Calculated results with some random noise added

{"formula": "alpha-Al2O3", "sg": "R-3c", "case": "Si on the Al sublattice paired with C occupying one O site at nearest-neighbour distance", "xc": "approximate HSE06", "remark": "C_O–Si_Al(+5) has rearranged away from the named sites; C_O–Si_Al(+5) may not be converged; the host may rearrange around C_O–Si_Al(+5)", "position of the +5/+3 level above the VBM [eV]": 1.45}
{"formula": "c-Si", "case": "nearest-neighbor pair of selenium on the silicon site and gold on the silicon site", "xc": "approximate HSE06", "ε(+1/0) above the valence band maximum [eV]": 0.46}
{"formula": "wurtzite GaN", "sg": "P63mc", "case": "Si_Ga-V_N complex", "xc": "approximate HSE06", "+2/+1 ionization level above the VBM [eV]": 2.6}
{"formula": "monoclinic HfO2", "case": "Mg at a site normally held by Hf and N at a site normally held by O side by side", "xc": "approximate HSE06", "remark": "Mg_Hf–N_O(+3) has rearranged away from the named sites", "(+3/+2) level measured from the valence band maximum [eV]": 1.27}
{"formula": "monoclinic ZrO2", "case": "Ti on Zr's site next to interstitial F", "xc": "approximate HSE06", "remark": "the host may rearrange around Ti_Zr–F_i(0); Ti_Zr–F_i can rearrange into a lower defect", "thermodynamic charge transition level (0/-1) from the valence band [eV]": 1.39}
{"formula": "wurtzite AlN", "sg": "P63mc", "case": "Si occupying one Al site paired with one Si atom in place of a host Al atom at nearest-neighbour distance", "xc": "approximate HSE06", "transition level above valence band (+2/0) [eV]": 4.89}
{"formula": "β-Si3N4", "sg": "P63/m", "case": "vacancy on the silicon site", "xc": "approximate HSE06", "remark": "v_Si(-4) may not be converged; v_Si can rearrange into a lower defect", "-3/-4 ionization level above the VBM [eV]": 3.19}
{"formula": "alpha-quartz SiO2", "case": "Zr_Si-Cu_i complex", "xc": "approximate HSE06", "remark": "the host may rearrange around Zr_Si–Cu_i(-1)", "ε(+1/-1) referenced to the valence band edge [eV]": 5.24}